Neural-network predictions for possibly hypothetical materials (not first-principles results)

We ran ML-r²SCAN+rVV10 on Pnma GaO2H(100) on P-4m2 AlInP2(100) [zincblende (110)] and found that its interfacial dipole is -0.74 eV. We ran ML-DFT-r2SCAN on YAgGe2S6 in C2/c, No. 15 and found that its hole polaron binding energy is 56 meV. When Ti4CrMn3 in P4/mmm is calculated with ML-DFT-r2SCAN, the degree of spin polarisation at the Fermi energy is -64 %. When PrGaO4 in I4122, No. 98 is calculated with ML-r²SCAN+U and HSE06, the highest longitudinal piezoelectric coefficient g is 5 mV m/N.